Source of all values: a machine-learned model estimating the named method's output, not calculations or measurements. Some random noise has been added.

Q: What is the ML-predicted HSE06 hybrid DFT trapping energy (energy released when the neutral cluster binds one more neutral interstitial) for the vacancy-centred InV cluster in α-germanium after capturing Al at an interstitial site? A: 4.3 eV.
System: a nearest-neighbor Te_Si–Pt_Si pair in diamond cubic silicon; functional: ML-predicted HSE06 hybrid DFT; binding energy Eb (isolated defects minus complex) for neutral defects: 1.95 eV.
If ML-predicted HSE06 hybrid DFT is used for substitutional platinum neighboring an oxygen interstitial defect in cubic diamond (C), the resulting E_b (neutral pair from neutral constituents, energy cost of separating the pair) is 2.4 eV.
Applied to F at an interstitial site bound to the vacancy-centred N3V cluster in diamond cubic silicon (remark: all defects neutral), ML-predicted HSE06 hybrid DFT gives the binding energy of the added interstitial as 4.1 eV.
Property: neutral-pair binding energy; system: single-layer MoS2 containing the F-on-S substitution and Cl substituting for S as nearest neighbours; ML-predicted HSE06 hybrid DFT value: about 0.8 eV.
In ML-predicted HSE06 hybrid DFT, the Eb (neutral pair from neutral constituents, isolated defects minus complex) associated with the Sb_O–As_O complex in α-SnO (P4/nmm) is 0.8 eV.
What does ML-predicted HSE06 hybrid DFT give for the attachment energy (one extra neutral interstitial joining a neutral cluster, positive if bound) of the Nb interstitial attached to a monovacancy with one B substituted in its first shell in diamond-cubic Ge (Fd-3m)? 3.9 eV.
In this work, the binding energy (positive if they attract) (between neutral defects) for Cl on the As site adjacent to the Hf interstitial in zinc-blende aluminum arsenide (F-43m) at the ML-predicted HSE06 hybrid DFT level is 0.65 eV.
At the ML-predicted r2SCAN meta-GGA level, the dopant segregation energy (best interface site relative to the semiconductor interior, negative if the interface is preferred) for the Nb3Rh/SiGe(110) interface with a substitutional Sb atom (remark: an idealized interface) is -1.5 eV.
System: the complex formed by a Zr-on-Cd substitution and an interstitial F atom (Zr_Cd–F_i) in cadmium telluride (CdTe); functional: ML-predicted HSE06 hybrid DFT; binding energy E_b for neutral defects (positive if bound): 2.5 eV.
In ML-predicted HSE06 hybrid DFT, the binding energy (positive if they attract) (between neutral defects) associated with a missing lanthanum atom next to platinum incorporated on the aluminum sublattice in rhombohedral lanthanum aluminate (R-3c) is about 1.1 eV.
[ML-predicted HSE06 hybrid DFT] The pairing energy (neutral defects, positive = bound) for an indium–chromium defect pair (In_{Si}–Cr_{i}) in zinc blende SiGe (No. 216, an ordered alloy) is 1.4 eV.
